Surrogate-model predictions

Ag(001)/VC(110) interface
functional: ML-predicted r2SCAN+rVV10
remark: this method has passed no lab check, and failed one on pairs that react
work of separation: 2.47 J/m^2

DyH<sub>2</sub>(110)/CsCl(110) junction
functional: ML-predicted r2SCAN+rVV10
remark: this method failed a lab check: work of separation
work of separation: 0.33 J/m^2

YNiSb(110)/Ba<sub>2</sub>ZnN<sub>2</sub>(110) junction
functional: ML-predicted r2SCAN+rVV10
work of separation: 1.3 J/m^2

InN(11-20)/TiPtGe(100) junction
functional: ML-predicted r2SCAN+rVV10
work of separation: 3.18 J/m^2

I4/mcm Ta5Ge3(110) on P63/mmc Os(0001)
functional: ML-predicted r2SCAN+rVV10
work of separation: 5.12 J/m^2

P63/mmc Ru(0001) on Pa-3 PdSb2(111)
functional: ML-predicted r2SCAN+rVV10
work of separation: 2.88 J/m^2

Pm-3m Sc3InN(111) on Fm-3m SrF2(111)
functional: ML-predicted r2SCAN+rVV10
remark: this method failed a lab check: work of separation
work of separation: 1.25 J/m^2

ZnWO<sub>4</sub>(010)/YOF(0001) junction
functional: ML-predicted r2SCAN+rVV10
work of separation: 0.64 J/m^2

I4/mmm MoSi2(001) on P-1 Ca2V2O7(101)
functional: ML-predicted r2SCAN+rVV10
remark: this method failed a lab check: work of separation
work of separation: 1.05 J/m^2

Cr(110)/OsO<sub>2</sub>(110) interface
functional: ML-predicted r2SCAN+rVV10
remark: this method has passed no lab check, and failed one on pairs that react
work of separation: 3.97 J/m^2

Co<sub>2</sub>FeSi(110)/Zr<sub>5</sub>Si<sub>3</sub>(10-10) junction
functional: ML-predicted r2SCAN+rVV10
work of separation: 3.87 J/m^2

Fe<sub>3</sub>Al<sub>2</sub>Si<sub>4</sub>(021)/NdCd(110) junction
functional: ML-predicted r2SCAN+rVV10
work of separation: 2.64 J/m^2

LaP(100)/KCl(100) junction
functional: ML-predicted r2SCAN+rVV10
work of separation: 0.62 J/m^2

TiTe<sub>2</sub>(0001)/TiAl<sub>3</sub>(101) junction
functional: ML-predicted r2SCAN+rVV10
work of separation: 1.19 J/m^2

Sb<sub>2</sub>TeSe<sub>2</sub>(0001)/BAsO<sub>4</sub>(100) junction
functional: ML-predicted r2SCAN+rVV10
work of separation: 0.19 J/m^2

Au(100)/TiPtSn(110) junction
functional: ML-predicted r2SCAN+rVV10
remark: this method failed a lab check: work of separation
work of separation: 2.75 J/m^2

Cmc21 BaZnF4(010) on Fm-3m MgO(100)
functional: ML-predicted r2SCAN+rVV10
work of separation: 0.41 J/m^2

HfB<sub>12</sub>(110)/ThRh<sub>3</sub>(110) junction
functional: ML-predicted r2SCAN+rVV10
work of separation: 5.72 J/m^2

SnS<sub>2</sub>(0001)/rhombohedral Ga<sub>2</sub>O<sub>3</sub>(0001) junction
functional: ML-predicted r2SCAN+rVV10
work of separation: 0.34 J/m^2

Im-3m W(100) on Fm-3m YPo(100)
functional: ML-predicted r2SCAN+rVV10
work of separation: 2.58 J/m^2

wolframite-type indium niobate (010)/cubic rubidium hexachloroplatinate (100) interface
functional: ML-predicted r2SCAN+rVV10
work of separation: 0.33 J/m^2

monoclinic MoO<sub>2</sub>(10-1)/CuBSe<sub>2</sub>(110) junction
functional: ML-predicted r2SCAN+rVV10
remark: this method failed a lab check: work of separation
work of separation: 1.39 J/m^2

I-42m Cu2CdSnS4(001) on P63/mmc InGaO3(0001)
functional: ML-predicted r2SCAN+rVV10
work of separation: 0.39 J/m^2

CoSi<sub>2</sub>(110)/Ta<sub>2</sub>AlC(0001) junction
functional: ML-predicted r2SCAN+rVV10
work of separation: 4.93 J/m^2